{"formula": "cubic Al1 Mg1 Nb1 Os1", "sg": "F-43m, no. 216", "xc": "ML-vdW-DF3-opt2", "ΔHf [eV per atom]": -0.27}
{"formula": "orthorhombic Al1 Ge2 Ho2", "sg": "Immm, no. 71", "case": "(110) surface plane", "xc": "ML-DFT-r2SCAN", "work function Φ [eV]": 4.04}
{"formula": "Ag3AlS4", "sg": "I-42m", "xc": "ML-r2SCAN+rVV10", "modulus of rigidity [GPa]": 9.6}
{"formula": "trigonal La1 O6 Rb1 Se2", "sg": "P-3m1, no. 164", "xc": "ML-r2SCAN+rVV10", "electron effective mass m* [m₀]": 2.05}
{"formula": "Mg2Cd2Te3S", "sg": "P-4m2", "case": "(114) surface", "xc": "ML-r2SCAN+rVV10", "surface energy γ [J/m2]": 0.45}
{"formula": "MoNi3 on a CdZnTe2(001) substrate", "xc": "ML-DFT-r2SCAN", "interfacial energy [J/m2]": 1.16}
{"formula": "rhombohedral Ca8 Mg12 Pd3 Zn1", "sg": "R-3m, no. 166", "xc": "ML-DFT-r2SCAN", "predicted energy gap [eV]": 0.00}
{"formula": "monoclinic Ga2 La1 Ru1", "sg": "P21/m, no. 11", "xc": "ML-r2SCAN, quasi-harmonic to first order", "mean linear thermal expansion coefficient at room temperature from r2SCAN [ppm/K]": 11.1}
{"formula": "Hf2GeO6", "sg": "Pbcn", "case": "Ge and Hf on each other's sites, charge: 0", "xc": "ML-DFT-r2SCAN", "formation energy of a close antisite pair [eV]": 1.67}
{"formula": "Al solute in Pd at 900 K", "xc": "ML-DFT-r2SCAN", "free energy change per solute atom on segregation from the bulk to grain boundaries [eV]": -0.15}
{"formula": "AlGaAs (Al content 31.25%)/InAlAs (In content 25%), (001) orientation, at the in-plane lattice constant of GaAs", "xc": "ML-HSE06 with spin–orbit coupling", "remark": "this method failed a lab check", "valence-band edge of Al0.3125Ga0.6875As above that of In0.25Al0.75As [eV]": 0.15}
{"formula": "cubic P6 Po3 Ru2 Sr3", "sg": "Fm-3m, no. 225", "xc": "ML-r2SCAN+rVV10", "modulus of rigidity [GPa]": 32.8}
{"formula": "(La,Yb)Ox-inserted amorphous SiO2/HfO2 (inserted cations: 75% La, 25% Yb)", "xc": "ML-DFT-r2SCAN", "remark": "a learned potential made the glass; this method failed a lab check; the HfO2 is largely crystalline", "threshold voltage shift ΔVth [V]": -0.557}
{"formula": "tetragonal S4 Si1 Sr2", "sg": "I4/m, no. 87", "xc": "ML-r2SCAN+rVV10", "hole mass [m₀]": 1.22}
{"formula": "orthorhombic Ag1 Ba1 Te3 Y1", "sg": "Cmcm, no. 63", "case": "K dopant on a Ba site, in the growth that favours it most", "xc": "ML-r2SCAN+rVV10 with HSE06 band edges", "remark": "further charges may be stable", "midgap formation energy [eV]": -0.30}
{"formula": "monoclinic Hf1 Mo1 O4", "sg": "P21/c, no. 14", "case": "at 300 K", "xc": "ML-r2SCAN+U", "isotopically pure lattice thermal conductivity [W m-1 K-1]": 15.4}